All values below are estimates from a machine-learned model of what the named method would give, not calculations or measurements. Some random noise has been added.

The ML-predicted DFT-HSE06 value of the defect-defect binding energy for a pair of adjacent defects in WSe2 monolayer comprising an extra Fe atom on the monolayer and Re substituting for W (remark: all defects neutral) is about 1.74 eV.
This section concerns the defect in diamond cubic silicon made by adding the C_i defect to the vacancy-dopant cluster Ge3V (remark: all defects neutral), whose interstitial-to-cluster binding energy in ML-predicted DFT-HSE06 is 5.69 eV.
The ML-predicted DFT-HSE06 value of the binding energy E<sub>b</sub> (positive = bound) for neutral pair from neutral constituents for an Ag<sub>La</sub>-B<sub>i</sub> pair in rhombohedral perovskite LaAlO<sub>3</sub> is 6.01 eV.
The ML-predicted DFT-r2SCAN interface segregation energy for the ZrW2/Si(001) interface with Ga occupying one Si site (remark: an idealized interface) is -1.0 eV.
Result for interstitial Au at the interface of Si(111) with an overlayer of ScRu (remark: an idealized interface), ML-predicted DFT-r2SCAN level, segregation energy (best interface site versus semiconductor bulk, negative values favour pile-up): about -2.26 eV.
The entry for the Sb-Sc pair (Sb$_\text{O}$–Sc$_\text{i}$) in α-SnO records the ML-predicted DFT-HSE06 E$_{bind}$ (neutral pair from neutral constituents, > 0 is attractive) as -0.03 eV.
The ML-predicted DFT-HSE06 value of the binding energy (separated minus paired, all defects neutral) for C on the S sublattice immediately neighbouring an empty S lattice site in WS2 monolayer is 0.5 eV.
ML-predicted DFT-HSE06 predicts the E_b (isolated defects minus complex) for neutral pair from neutral constituents for the Ru_Si–Ga_Si complex in diamond cubic silicon (Fd3̄m) to be 0.51 eV.
For reference, the ML-predicted DFT-r2SCAN best-site segregation energy (interface minus semiconductor interior) for a single N interstitial placed at the YGa6-on-Si(111) interface (remark: an idealized interface) is -2.82 eV.
We consider Pb(001) on molybdenum disilicide-structured WSi2(110) with 2.8e14 atoms/cm² of B trapped beneath the film (remark: this method has passed no lab check, and failed one on pairs that react), for which the ML-predicted r²SCAN+rVV10 relaxed work of adhesion is about 1.33 J m⁻².
